However they are worded, all statements below give machine-learned estimates of the named method's results, not calculations or measurements. Some random noise has been added.

For the binding energy (positive if they attract) (between neutral defects) of a vacancy of In next to interstitial Cl in CuAu-I ordered InGaAs2 (P-4m2, an ordered alloy), estimated hybrid DFT (HSE06) yields about 1.5 eV.
The estimated hybrid DFT (HSE06) data give the neutral binding energy (referenced to the two isolated neutral defects, positive if pairing is favoured) for 1L-MoSe2 with As on the Se sublattice sitting right next to one Sb atom in place of a host Mo atom as about 0.7 eV.
As for vanadium on B's site next to interstitial Nb in h-BN (P63/mmc), the binding energy (positive if they attract) (between neutral defects) with estimated hybrid DFT (HSE06) comes out at about 1.8 eV.
The predicted complex binding energy for neutral defects (positive means attraction) for a vacancy of Ge next to Be on Ge's site in alpha-quartz GeO2 (P3121), using estimated hybrid DFT (HSE06), is about 3.3 eV.
Question: For N on O's site next to interstitial Pt in cubic Y2O3 (Ia-3), what is the binding energy (positive if they attract) (between neutral defects) in estimated hybrid DFT (HSE06)? Answer: 3.92 eV.
Estimated hybrid DFT (HSE06) | a complex of substitutional Sb on the B site and substitutional Sb on the As site in cubic BAs (F-43m) | association energy for neutral pair from neutral constituents (isolated defects minus complex) | 0.2 eV
In the case of a vacancy of Ga next to Ni on Ga's site in wurtzite GaN (P63mc), the binding energy E$_b$ for neutral pair from neutral constituents (energy cost of separating the pair) from estimated hybrid DFT (HSE06) is 0.9 eV.
The estimated hybrid DFT (HSE06) functional places the binding energy Eb for neutral defects (isolated defects minus complex) for As on Ga's site next to interstitial Al in InGaZnO4 (P2/m, an ordered alloy) at about 0.82 eV.
The estimated hybrid DFT (HSE06) binding energy Eb (positive if bound) for neutral pair from neutral constituents for a pair made of a Bi-on-O substitution and Sc at an interstitial site (Bi(O)–Sc(i)) in θ-alumina (C2/m, No. 12) is 3.3 eV.
The binding energy (positive if they attract) (between neutral defects) that estimated hybrid DFT (HSE06) assigns to an O substitutional on Te paired with a Br substitutional on Te in ZnTe (zinc telluride) (F$\bar{4}$3m) is 0.8 eV.
The table lists the estimated hybrid DFT (HSE06) binding energy of the complex (isolated defects minus complex) for neutral defects for a pair made of a substitutional zinc impurity at the gallium site and a vacancy on the antimony sublattice in gallium antimonide-I as 1.0 eV.
In the estimated hybrid DFT (HSE06) description of a defect pair of Zn on the Cu site and the vanadium interstitial in cuprite (Cu₂O), the binding energy E_b for neutral pair from neutral constituents (> 0 is attractive) is 0.9 eV.
Property: E_b (neutral defects, positive means attraction); system: As on Si's site next to Co on Zr's site in ZrSiO4 (I41/amd); estimated hybrid DFT (HSE06) value: 5.2 eV.
